{"compound": "Nb₃Al (triniobium aluminide)", "space_group": "P6₃/mmc", "system": "Nbᵢ diffusion, path: the easiest", "method": "ML-r2SCAN on a learned potential's paths", "migration barrier E_m [eV]": 0.26}
{"compound": "Ba₂TlVGe₂O₁₀", "space_group": "R3̄", "system": "O vacancy hopping, ion charge: -2, path: the easiest", "method": "ML-r2SCAN on a learned potential's paths", "migration barrier E_m [eV]": 0.74}
{"compound": "BaZrWO₆", "space_group": "P3̄1c", "system": "Baᵢ diffusion, ion charge: 2, path: the easiest", "method": "ML-HSE06 on a learned potential's paths", "migration barrier E_m [eV]": 0.75}
{"compound": "Mg3Nb6Ga11", "space_group": "P-3m1", "system": "Mg migration by the vacancy mechanism, charge: 2, path: the easiest", "method": "ML-HSE06 on a learned potential's paths", "migration barrier E_m [eV]": 1.12}